Machine-learning estimates, not calculations

estimated r2SCAN+rVV10 predicts that Fm-3m Al(111) on Pcca BiGaO3(010) (remark: this method failed a lab check: work of separation) has an interfacial work of separation of 0.41 J/m². estimated r2SCAN+rVV10 predicts that monoclinic Pt3Si (110)/rhombohedral RbTbSe2 (10-14) (remark: this method failed a lab check: work of separation) has an interfacial work of separation of 1.07 J/m². estimated r2SCAN+rVV10 predicts that R-3m PdCoO2(01-12) on R-3m RbLuSe2(10-14) (remark: this method failed a lab check: work of separation) has an interfacial work of separation of 0.75 J/m². estimated r2SCAN+rVV10 predicts that tetragonal TaAs (001)/Ruddlesden-Popper Ba2ZrS4 (001) (remark: this method failed a lab check: work of separation) has an interfacial work of separation of 0.3 J/m². estimated r2SCAN+rVV10 predicts that P63/mmc Tm(10-10) on I4/mcm Co2B(110) has an interfacial work of separation of 4.38 J/m². estimated r2SCAN+rVV10 gives P42/mnm IrO2(100) on P63mc ZnS(10-10) [4H polytype] (remark: this method failed a lab check: work of separation) an interfacial work of separation of 0.93 J/m². estimated r2SCAN+rVV10 predicts that fcc Pt (111)/antiperovskite Ti3AlC (111) has an interfacial work of separation of 6.02 J/m². estimated r2SCAN+rVV10 gives hexagonal BaAg5 (11-21)/tetragonal Cu2ZnGeS4 (001) (remark: this method failed a lab check: work of separation) an interfacial work of separation of 1.12 J/m². estimated r2SCAN+rVV10 gives cubic KZnF3 (110)/double perovskite Ca3WO6 (010) an interfacial work of separation of 1.87 J/m². estimated r2SCAN+rVV10 gives TiN (001)/W2B (101) (remark: this method has passed no lab check, and failed one on pairs that react) an interfacial work of separation of 2.73 J/m². estimated r2SCAN+rVV10 predicts that cubic K2PdCl6 (111)/4H-CdBr2 (0001) has an interfacial work of separation of 0.2 J/m². estimated r2SCAN+rVV10 predicts that WC-type MoP (10-11)/α-Al (100) has an interfacial work of separation of 3.14 J/m². estimated r2SCAN+rVV10 gives CuPd (110)/diamond-type C (001) (remark: this method failed its lab check) an interfacial work of separation of 3.25 J/m². estimated r2SCAN+rVV10 gives tetragonal CuAu (110)/hexagonal TiB2 (0001) an interfacial work of separation of 4.59 J/m². estimated r2SCAN+rVV10 gives P4/nmm AgLaOS(102) on I4/mmm Sr3Ti2O7(001) an interfacial work of separation of 1.01 J/m². estimated r2SCAN+rVV10 gives I4/mcm Hf2Si(001) on Pm-3m RuAl(100) an interfacial work of separation of 6.81 J/m². estimated r2SCAN+rVV10 predicts that hexagonal NiSb (10-10)/L12 VIr3 (100) has an interfacial work of separation of 3.22 J/m². estimated r2SCAN+rVV10 predicts that hexagonal Ti2InN (0001)/tetragonal InGaAs2 (100) [zincblende (110)] (remark: this method failed a lab check: work of separation) has an interfacial work of separation of 2.9 J/m². estimated r2SCAN+rVV10 gives delafossite PtCoO2 (0001)/cubic HfRu (110) an interfacial work of separation of 6.25 J/m². estimated r2SCAN+rVV10 predicts that rhombohedral AlF3 (01-12)/trigonal MgI2 (0001) has an interfacial work of separation of 0.16 J/m². estimated r2SCAN+rVV10 gives I4/mmm In(101) on P-4m2 Ga2AsP(100) [zincblende (110)] (remark: this method failed a lab check: work of separation) an interfacial work of separation of 0.86 J/m². estimated r2SCAN+rVV10 predicts that α-Al (111)/cubic Ca3BiN (100) (remark: this method failed a lab check: work of separation) has an interfacial work of separation of 1.35 J/m². estimated r2SCAN+rVV10 predicts that Nb(110) on Al2SiO5(001) (andalusite structure) (remark: this method failed a lab check: a work of adhesion's change between two substrates) has an interfacial work of separation of 1.63 J/m². estimated r2SCAN+rVV10 predicts that Fm-3m AgBr(100) on P63/mmc BN(0001) has an interfacial work of separation of 0.36 J/m².